Output of a DFT surrogate for materials that may not exist (not calculations):

Within ML-r2SCAN, BaBi2O6 [Fddd] is found to have a high-frequency dielectric constant of 4.06.
Rb2CaMgSb2 [P-4m2] was studied in ML-r2SCAN, where its high-frequency dielectric constant ε$_∞$ (r2SCAN) equals 6.03.
Within ML-r2SCAN and r2SCAN+rVV10, monoclinic MnHg$_2$Te$_3$ [Cc, monoclinic] is found to have a high-frequency dielectric constant of 11.2.
Within ML-r2SCAN, rhombohedral Na$_6$Be$_3$(RhO$_3$)$_4$ [R3c, rhombohedral] is found to have a high-frequency dielectric constant of 5.02.
orthorhombic BiMg$_2$MnO$_6$ [Cmcm, orthorhombic] was studied in ML-HSE06, where its high-frequency dielectric constant equals 3.87.
Within ML-HSE06, cubic Li$_2$CaSi [P$\bar{4}$3m, cubic] is found to have a high-frequency dielectric constant of 13.5.
Within ML-r2SCAN, NiSiO3 [R3c] is found to have a high-frequency dielectric constant ε$_∞$ (r2SCAN) of 4.21.
Within ML-r2SCANh, triclinic Be$_3$In$_3$Ga$_3$Ge$_3$As$_8$N$_4$ [P1, triclinic] is found to have a high-frequency dielectric constant of 9.8.
tetragonal SrSnP$_2$ [I$\bar{4}$2d, tetragonal] was studied in ML-r2SCAN, where its high-frequency dielectric constant ε$_∞$ (r2SCAN) equals 8.8.
orthorhombic CsCoAs$_5$F$_{12}$ [Pmm2, orthorhombic] was studied in ML-PBEsol+U, where its high-frequency dielectric constant equals 2.62.
Ca4Ga6CrO16 [I-4] was studied in ML-HSE06, where its high-frequency dielectric constant equals 2.93.
Within ML-HSE06, orthorhombic Ac$_2$HfS$_5$ [Pnma, orthorhombic] is found to have a high-frequency dielectric constant of 6.68.